Surrogate-model predictions

surrogate r2SCAN+rVV10 gives the C49 HfGe2(010)/pyrochlore Bi2Ir2O7(100) interface a work of separation of 2.98 J m-2.

surrogate r2SCAN+rVV10 gives the tetragonal CuAl2(110)/fcc Cu(111) interface a work of separation of 2.89 J m-2.